Machine-learning estimates (not calculations)

Task: estimate the ML-r²SCAN result for FrKCrF₆ (P3m1, No. 156).
Answer: average electron effective mass 31 m_0